Values estimated by a neural network (not calculations).

Within ML-r2SCAN+rVV10, the (1 1 0) AlZn2LiS4 surface in I-4 is found to have a γ_surf of 0.8 J/m^2.